Update: the yttrium gold oxide YAu6O12 ML-estimated static dielectric constant is 16.
Update: the aluminum iron copper oxide Al10Fe12Cu8O41 ML-estimated static dielectric constant is 13.